These calculated values have been blurred a little, so none is exact

approximate hybrid DFT (HSE06) run on 4H-SiC (P6₃mc, #186), P at the C position paired with a vacancy on the Si sublattice (remark: P_C–v_Si(-1) can rearrange into a lower defect; P_C–v_Si can rearrange into a lower defect) finished: (-1/-2) charge transition level above the VBM = 2.04 eV